ML estimates for materials that may not exist.

Task: estimate the ML-r2SCAN meta-GGA result for FrV2SbO8 (P-3).
Answer: transverse sound speed 2.2 km/s

Task: estimate the ML-r2SCAN meta-GGA result for ZrCo2Ge2 (I4/mmm, No. 139).
Answer: transverse sound speed 3.1 km/s

Task: estimate the ML-r2SCAN+rVV10 result for LaAuLuTe3 (P2_1/m, No. 11).
Answer: transverse sound speed 1.6 km/s

Q: What does ML-r2SCAN meta-GGA give for Ba4AgGa (P2_1/m, No. 11)?
A: The transverse sound speed is 1.2 km/s.